Approximate values from a learned model (not first-principles results):

## HgBeS2 in Pmn21, orthorhombic
ML-r2SCAN and HSE06 results
electronic permittivity: 6.37